Estimates for ideal, clean interfaces

At the surrogate r2SCAN+rVV10 level, CoSn<sub>2</sub> (101)/Bi (01-12) shows an interface separation energy of 0.87 J/m^2. At the surrogate r2SCAN+rVV10 level, Fm-3m PtSn2(111) on I4/mmm Bi2O2Te(101) (remark: this method failed a lab check: work of separation) shows an interface separation energy of 0.51 J/m^2. At the surrogate r2SCAN+rVV10 level, Pm-3m CoAl(110) on Fm-3m Co2MnGe(111) shows an interface separation energy of 4.32 J/m^2. At the surrogate r2SCAN+rVV10 level, Im-3m Ta(110) on Cmcm Zr3AlN(010) shows an interface separation energy of 4.41 J/m^2. At the surrogate r2SCAN+rVV10 level, RuB<sub>2</sub> (100)/Mg<sub>2</sub>Sn (111) (remark: this method failed a lab check: work of separation) shows an interface separation energy of 1.8 J/m^2. At the surrogate r2SCAN+rVV10 level, ZrGe<sub>2</sub> (010)/YSe (100) shows an interface separation energy of 1.99 J/m^2. At the surrogate r2SCAN+rVV10 level, IrO<sub>2</sub> (110)/InTe (111) shows an interface separation energy of 2.09 J/m^2. According to surrogate r2SCAN+rVV10, ScSb (100)/Cu (110) has an interface separation energy of 1.84 J/m^2. At the surrogate r2SCAN+rVV10 level, YH<sub>2</sub> (111)/RhSi (111) shows an interface separation energy of 3.2 J/m^2. According to surrogate r2SCAN+rVV10, NbRu (110)/Mo<sub>3</sub>Si (111) has an interface separation energy of 4.9 J/m^2. According to surrogate r2SCAN+rVV10, WN (10-10)/hexagonal CdSe (0001)A (remark: this method failed a lab check: work of separation) has an interface separation energy of 0.42 J/m^2. At the surrogate r2SCAN+rVV10 level, Pm-3m HoRh(111) on Pm-3m CsCl(110) (remark: this method failed a lab check: work of separation) shows an interface separation energy of 0.68 J/m^2.